Surrogate-model predictions

3C-SiC, H interstitial beside Au in place of one C atom by ML-predicted HSE06 -> neutral complex dissociation energy 2.76 eV
rhombohedral LaAlO3 (R-3c), nearest-neighbor pair of a Li_i interstitial and Sr on the Al site by ML-HSE06 -> energy lowering upon pairing, Sr_Al(+1) + Li_i(+1) → Sr_Al–Li_i(+2) 0.2 eV
α-quartz SiO2, O_i defect paired with one Na atom in an interstitial position at nearest-neighbour distance by estimated HSE06 -> binding energy of the pair in charge state -1 2.9 eV
wurtzite GaN (P63mc), complex of P on the Ga site and Ti replacing a Ga atom by surrogate HSE06 (remark: shallow levels aren't counted) -> transition level above valence band (+1/0) 2.98 eV